Estimates for ideal, clean interfaces

ML-predicted r²SCAN+rVV10 predicts that a film of monoclinic Sr2Ru3O10(10-1) on Ruddlesden-Popper Ca3Ti2O7(100) (remark: this method failed a lab check: work of separation) has an interfacial work of separation of 0.99 J/m^2.

ML-predicted r²SCAN+rVV10 predicts that a film of tetragonal TiAlN2(110) [rock salt (100)] on hexagonal tantalum diboride (10-11) has an interfacial work of separation of 1.6 J/m^2.

ML-predicted r²SCAN+rVV10 gives a film of cubic V3Ge(110) on cubic zirconium oxysulfide (110) (remark: this method failed a lab check: work of separation) an interfacial work of separation of 2.68 J/m^2.

ML-predicted r²SCAN+rVV10 predicts that a film of fcc nickel(110) on hexagonal tungsten carbide (10-10) has an interfacial work of separation of 4.36 J/m^2.